At the ML-DFT-r2SCAN level, Ta0.62Hf0.24Mg0.14O2.17 glass (remark: a learned potential made the glass) shows an ε_s of 17.8.
According to ML-DFT-r2SCAN, Rb4Np2Cr2Ge2O17 [I41/acd] has an enthalpy of formation of -2.35 eV per atom.
According to ML-r²SCAN+rVV10 with HSE06 band edges, I41/amd Mo2N(001) on P63/mmc InSe(0001) (remark: this method failed a lab check) has an electron injection barrier of 0.14 eV.
At the ML-DFT-r2SCAN level, a neutral Te vacancy (VTe) in Ag5PdTe6 [C2/m] (under tellurium-rich conditions) shows a ΔE_f of 0.85 eV.
According to ML-r²SCAN+rVV10, amorphous Nb57Zr43 oxide (remark: a learned potential made the glass) has a density ρ of 4.88 g/cm³.
At the ML-DFT-r2SCAN level, cadmium sulfide (0001) contacted by dysprosium shows an interfacial energy γ of -4.31 J m⁻².
According to ML-DFT-r2SCAN, LuZr6Ti3Ga16Ge2 [P63/mmc] has an estimated VBM–CBM gap of 0.00 eV.
According to ML-DFT-r2SCAN, aluminum nitride (0001) contacted by Pt2Ge has an interfacial energy γ of 1.63 J m⁻².
At the ML-r²SCAN with HSE06 band edges level, Zn substituting for Y (ZnY) in yttrium tungstate [Pbcn] (remark: further charges may be stable) shows an ε(0/−) − E_v of 1.74 eV.
At the ML-r²SCAN+rVV10 level, the (010) surface of Tl2Se2O [Cmc21] shows an ionization potential of 4.74 eV.
According to ML-DFT-r2SCAN, Y2Ni5Si4 [Fmmm] has a Drude plasma frequency of 3.80 eV.
According to ML-r²SCAN+rVV10, SrPdTe [P-6m2] has a shear modulus G of 24.9 GPa.